Surrogate-model predictions

At the ML-estimated HSE06 level, Al at a Si site next to Mg replacing a C atom in 4H-SiC shows a binding energy for Al_Si(0) + Mg_C(+3) → Al_Si–Mg_C(+3) of 1.69 eV.
According to ML-estimated HSE06, As on the S site paired with C at a S site in tungstenite (WS2) [P63/mmc] has a binding energy for all-neutral constituents of 0.8 eV.
At the ML-HSE06 level, a nearest-neighbor pair of interstitial copper and substitutional nitrogen on the silicon sublattice in silicon shows an equilibrium binding energy at the conduction band's bottom of 1.4 eV.
At the ML-predicted HSE06 level, Cu on the Sn site beside Ca replacing a Sn atom in rutile SnO2 shows a charge-neutral pair binding energy of 1.5 eV.
At the ML-predicted HSE06 level, a vacancy left by a missing O atom in the first coordination shell of a single K interstitial in polar orthorhombic HfO2 shows a binding energy (positive if they attract) (between neutral defects) of 1.45 eV.
According to estimated HSE06, one Ga atom in place of a host Al atom with a single As atom replacing N as its nearest neighbour in w-AlN has a defect-pair binding energy for As_N(+1) + Ga_Al(0) → As_N–Ga_Al(+1) of 0.19 eV.
At the surrogate HSE06 level, substitutional C on the As sublattice next to interstitial Li in zinc-blende AlAs [F-43m] shows a neutral binding energy of 2.52 eV.
At the estimated HSE06 level, Zr on the Ga site beside a Zn atom occupying a Ga site in alpha-GaN shows a binding energy of the neutral pair of 3.43 eV.
According to ML-estimated HSE06, Si on Al's site next to interstitial Co in rhombohedral LaAlO3 has a binding energy (positive if they attract) (between neutral defects) of 0.66 eV.
According to surrogate HSE06, Li on the Ga sublattice with an interstitial K atom as its nearest neighbour in β-Ga2O3 has a complex binding energy with E_F at the conduction band's bottom of 1.6 eV.
According to surrogate HSE06, H on C's site next to Sn on C's site in C [Fd-3m] has a binding energy (positive if they attract) (between neutral defects) of 5.34 eV.
According to estimated HSE06, the Fe_Al-V_Al complex in α-Al2O3 has a fixed-charge binding energy (q = +2) of 0.4 eV.
According to ML-HSE06, Co at an interstitial site adjacent to the Ni interstitial in diamond-cubic Ge [Fd-3m] has a complex binding energy for total charge +1 of 0.11 eV.
At the ML-HSE06 level, a single In atom replacing Y immediately neighbouring Te on the O sublattice in bixbyite Y2O3 shows a binding energy (positive if they attract) (In_Y(0) + Te_O(0) → In_Y–Te_O(0)) of 0.94 eV.
According to surrogate HSE06, a nearest-neighbor pair of substitutional Sn on the Zn sublattice and Se replacing an O atom in zincite (ZnO) has a complex binding energy with E_F at the conduction band's bottom of -0.01 eV.
At the ML-predicted HSE06 level, C at a La site next to a Ni_i interstitial in hexagonal La2O3 [P-3m1] shows a charge-neutral pair binding energy of 1.83 eV.
According to ML-HSE06, a nearest-neighbor pair of interstitial nickel and an As_Si substitution in SiGe, ordered as zinc blende (the real alloy is random) has a binding energy with the Fermi level at the valence band's top of -0.1 eV.
At the ML-HSE06 level, interstitial Mn next to interstitial N in ZB InP shows a binding energy (positive if they attract) (Mn_i(+2) + N_i(0) → Mn_i–N_i(+2)) of 0.95 eV.
According to surrogate HSE06, a single Mn interstitial immediately neighbouring the As monovacancy in zinc-blende GaAs has a pair binding energy (v_As(+1) + Mn_i(0) → v_As–Mn_i(+1)) of 1.67 eV.
At the ML-predicted HSE06 level, the Ge_Zr-Cr_i pair in Hf0.5Zr0.5O2 in hafnia's polar orthorhombic form, with Hf and Zr in alternate (001) planes shows a binding energy for Ge_Zr(0) + Cr_i(+4) → Ge_Zr–Cr_i(+4) of 1.07 eV.
At the ML-HSE06 level, the Fe_Mo-Ge_Mo pair in 2H-MoS2 [P63/mmc] shows a binding energy of the neutral pair of -0.08 eV.
At the ML-estimated HSE06 level, Be on the Ge sublattice paired with the Ca-on-Ge substitution at nearest-neighbour distance in alpha-quartz GeO2 [P3121] shows a pair binding energy for a Fermi level at the conduction band's bottom of -2.07 eV.
At the ML-predicted HSE06 level, the nearest-neighbour configuration of Si on the Zr sublattice and an interstitial Cr atom in m-ZrO2 shows a pair binding energy at total charge +1 of 1.05 eV.
At the ML-HSE06 level, F substituting for O immediately neighbouring P occupying one In site in crystalline InGaZnO4, with Ga and Zn ordered in rows shows a binding energy (positive if they attract) (F_O(+1) + P_In(0) → F_O–P_In(+1)) of 0.53 eV.